crystal	symmetry	case	method	energy to exchange two nearby atoms [eV]
La3AlRu2	P4/mmm	Al and La on each other's sites, charge: 0	ML-r2SCAN meta-GGA	1.77
TiAu<sub>3</sub>Zn<sub>2</sub>	P4/mmm, no. 123	single Ti ↔ Au site swap, charge: 0	ML-r2SCAN meta-GGA	1.12
AgBiO<sub>2</sub>	P6<sub>3</sub>/mmc, no. 194	single Ag ↔ Bi site swap, charge: 0	ML-r2SCAN meta-GGA	1.75
TiSe<sub>5</sub>	Cmcm, no. 63	single Se ↔ Ti site swap, charge: 0	ML-r2SCAN+rVV10	2.58
AgScSe<sub>2</sub>	R-3m, no. 166	single Sc ↔ Ag site swap, charge: 0	ML-r2SCAN meta-GGA	1.55
Ra4Ba2Hf5TiO18	P-3m1	Ba and Hf on each other's sites, charge: 0	ML-r2SCAN meta-GGA	5.22
ZrV<sub>3</sub>N<sub>4</sub>	Pm-3m, no. 221	single V ↔ Zr site swap, charge: 0	ML-r2SCAN meta-GGA	-0.11
ScNi3	Pm-3m	Ni and Sc on each other's sites, charge: 0	ML-r2SCAN meta-GGA	2.13
YScO2(O2)	P21/m	Sc and Y on each other's sites, charge: 0	ML-r2SCAN meta-GGA	0.59
BaRa2Zn3Sb6O15	Imm2	Sb and Ba on each other's sites, charge: 0	ML-r2SCAN meta-GGA	3.19
Gd<sub>2</sub>Ni<sub>2</sub>O<sub>5</sub>	P4/mmm, no. 123	single Ni ↔ Gd site swap, charge: 0	ML-r2SCAN+U	2.36
VIr	Pm-3m	Ir and V on each other's sites, charge: 0	ML-r2SCAN meta-GGA	1.37
TmCo2Sn	Pmma	Co and Sn on each other's sites, charge: 0	ML-r2SCAN meta-GGA	1.58
RaMnO<sub>3</sub>	P6<sub>3</sub>/mmc, no. 194	single Ra ↔ Mn site swap, charge: 0	ML-r2SCAN meta-GGA	8.55
Na<sub>2</sub>BiNpSe<sub>4</sub>	P2/m, no. 10	single Np ↔ Bi site swap, charge: 0	ML-r2SCAN+rVV10	0.05
BaMgGeO<sub>4</sub>	Pnma, no. 62	single Ba ↔ Mg site swap, charge: 0	ML-r2SCAN meta-GGA	2.85
BeGa<sub>2</sub>O<sub>4</sub>	Fmmm, no. 69	single Ga ↔ Be site swap, charge: 0	ML-r2SCAN meta-GGA	0.67
AgIn<sub>5</sub>Te<sub>4</sub>Se<sub>4</sub>	P-42m, no. 111	single Ag ↔ In site swap, charge: 0	ML-r2SCAN+rVV10	0.55
Be<sub>4</sub>Rh<sub>2</sub>As	I4<sub>1</sub>/amd, no. 141	single Rh ↔ Be site swap, charge: 0	ML-r2SCAN meta-GGA	1.72
Y<sub>2</sub>Fe<sub>2</sub>C<sub>3</sub>	C2/m, no. 12	single Fe ↔ Y site swap, charge: 0	ML-r2SCAN meta-GGA	4.45
ErNpO<sub>4</sub>	Pnc2, no. 30	single Er ↔ Np site swap, charge: 0	ML-r2SCAN meta-GGA	1.30
RbHg2AlSe4	I222	Hg and Rb on each other's sites, charge: 0	ML-r2SCAN+rVV10	1.76
InAl2TiO6	P1	In and Ti on each other's sites, charge: 0	ML-r2SCAN+U	-0.09
Cd<sub>4</sub>PtO<sub>6</sub>	R-3c, no. 167	single Pt ↔ O site swap, charge: 0	ML-r2SCAN meta-GGA	5.94
TlBiO<sub>4</sub>	C2/c, no. 15	single Bi ↔ Tl site swap, charge: 0	ML-r2SCAN meta-GGA	0.62
LaZn<sub>4</sub>Cu<sub>27</sub>	P4/mmm, no. 123	single Zn ↔ Cu site swap, charge: 0	ML-r2SCAN meta-GGA	-0.14
InP	P63mc	P and In on each other's sites, charge: 0	ML-r2SCAN meta-GGA	3.44
LiEr<sub>4</sub>Ge<sub>4</sub>	Pnma, no. 62	single Ge ↔ Er site swap, charge: 0	ML-r2SCAN meta-GGA	4.08
Yb<sub>2</sub>SiAs<sub>2</sub>S<sub>7</sub>	Fddd, no. 70	single Yb ↔ S site swap, charge: 0	ML-r2SCAN+rVV10	3.97
Ir2S3	Pbcn	Ir and S on each other's sites, charge: 0	ML-r2SCAN meta-GGA	5.15
zinc tin nitride	I-42d, no. 122	single Zn ↔ Sn site swap, charge: 0	ML-r2SCAN+rVV10	1.26
CaLaCo	C2/m	Co and Ca on each other's sites, charge: 0	ML-r2SCAN meta-GGA	2.42